Estimates from a network trained on simulations for materials that may not exist (not first-principles results).

* Hf on AlGaAs2(110): ML-DFT (r2SCAN) interfacial energy γ -0.32 J/m2
* Ta3Au/GaP(001) contact: ML-DFT (r2SCAN) interfacial energy γ 0.59 J/m2
* W/InAs(110) contact: ML-DFT (r2SCAN) interfacial energy γ 1.85 J/m2
* ZrBi on Ge(001): ML-DFT (r2SCAN) interfacial energy γ 0.28 J/m2
* TiGe2/ZnS(110) contact: ML-DFT (r2SCAN) interfacial energy γ 0.66 J/m2
* Ni2B/CdZnTe2(110) contact: ML-DFT (r2SCAN) interfacial energy γ 1.39 J/m2
* IrO2 on InGaP2(110): ML-DFT (r2SCAN) interfacial energy γ -2.72 J/m2
* WSi2/In2AsP(001) contact: ML-DFT (r2SCAN) interfacial energy γ 1.86 J/m2
* V3Pt on InAs(110): ML-DFT (r2SCAN) interfacial energy γ 1.06 J/m2
* TaMoN/4H-SiC(0001) contact: ML-DFT (r2SCAN) interfacial energy γ 0.31 J/m2
* ScNi2Ga/3C-SiC(001) contact: ML-DFT (r2SCAN) interfacial energy γ 1.27 J/m2
* ScGa on ZnTe(110): ML-DFT (r2SCAN) interfacial energy γ -0.17 J/m2
* VNi3/O-terminated diamond(111) contact: ML-DFT (r2SCAN) interfacial energy γ -3.83 J/m2
* VH2/BeTe(001) contact: ML-DFT (r2SCAN) interfacial energy γ 1.11 J/m2
* ScPd2Ga on β-Ga2O3(-201): ML-DFT (r2SCAN) interfacial energy γ -1.40 J/m2
* CoPt3/4H-SiC(000-1) contact: ML-DFT (r2SCAN) interfacial energy γ -0.10 J/m2
* VIr/InAlAs2(110) contact: ML-DFT (r2SCAN) interfacial energy γ 1.13 J/m2
* LaGa2/Ga2AsP(110) contact: ML-DFT (r2SCAN) interfacial energy γ 0.39 J/m2
* ScGe/CdSe(0001) contact: ML-DFT (r2SCAN) interfacial energy γ -1.27 J/m2
* GdSi2/CdS(0001) contact: ML-DFT (r2SCAN) interfacial energy γ -1.49 J/m2
* V3Ir/Si(001) contact, with interfacial S: ML-DFT (r2SCAN) interfacial energy γ 0.79 J/m2
* NiGe/F-terminated diamond(001) contact: ML-DFT (r2SCAN) interfacial energy γ -2.69 J/m2
* TaSi2 on GaN(10-10): ML-DFT (r2SCAN) interfacial energy γ 1.91 J/m2
* ZrSi/CdSe(000-1) contact: ML-DFT (r2SCAN) interfacial energy γ -0.15 J/m2